Output of a DFT surrogate (not simulated directly)

ML-DD-RSH-CAM run on monoclinic BaMg3TiN4 [Cm, no. 8], carbon incorporated on the nitrogen sublattice (remark: further charges may be stable) finished: charge-state transition level (0/-1) referenced to the VBM = 1.6 eV
an ML model of the study of a defect (r2SCAN+rVV10, against HSE06's band edges) run on tetragonal In3GaSb4 [I-42m, no. 121], hydrogen at an interstitial site (remark: further charges may be stable) finished: ΔHf of the defect at EF = E_VBM + Eg/2 in its most favorable growth limit = 1.8 eV
ML-r2SCAN with HSE06 band edges run on LaCuSe2 [P21/c], Bi on Se's site, in the growth that favours it most (remark: further charges may be stable) finished: formation energy with the Fermi level at midgap = 1.8 eV
ML-r2SCAN+rVV10 run on orthorhombic MgTi2 [Cmcm, no. 63] finished: formation enthalpy = 0.1 eV atom⁻¹
ML-r2SCAN run on amorphous Al2O3/crystalline Ca interface, with 7 interfacial O atoms per nm² (remark: a learned potential made the glass; this method failed a lab check) finished: metal gate effective work function = 3.1 eV
ML-r2SCAN+rVV10 with HSE06 band edges run on P-3m1 Ba3MgNb2O9 (01-11)/P41212 SiO2 (101) interface finished: valence band step from SiO2 to Ba3MgNb2O9 = 1.6 eV
ML-r2SCAN run on tetragonal V3Zn4Cu15SiSn [I4mm, no. 107] finished: modulus of rigidity = 52 GPa
ML-r2SCAN run on orthorhombic FeAlGe [Fddd, no. 70], neutral germanium vacancy, Ge-rich finished: ΔEf = 1.1 eV
ML-r2SCAN with HSE06 band edges run on chalcopyrite ZnSiSb2, silicon self-interstitial, in the growth that favours it most (remark: further charges may be stable) finished: formation energy with the Fermi level at midgap = 3.0 eV
ML-r2SCAN run on orthorhombic FeGa2Ge [Cmcm, no. 63] finished: estimated bandgap = 0.0 eV
ML-r2SCAN+rVV10 run on monoclinic C5H6N4O3 [P21/c, no. 14] finished: effective mass of a hole (m*h) = 7 m_e
ML-r2SCAN+rVV10 run on Nd4CuTe3 [Pm-3m] finished: intraband plasma frequency = 3.0 eV